{"compound": "Pt3Sn(111) on ZrO2(101) (tetragonal zirconia structure)", "method": "ML-r2SCAN+rVV10 with HSE06 band edges", "barrier height Φ_Bn [eV]": 2.18}
{"compound": "Pt3Sn(111)/X1 oxyorthosilicate-type La2SiO5(100) stack", "method": "ML-r2SCAN+rVV10 with HSE06 band edges", "barrier height Φ_Bn [eV]": 3.40}